Estimates from a network trained on simulations for possibly hypothetical materials (not calculations).

Within ML-r2SCAN, orthorhombic Zr4Ni3Rh (space group Pmm2, orthorhombic) is found to have a lowest plasmon of 15 eV.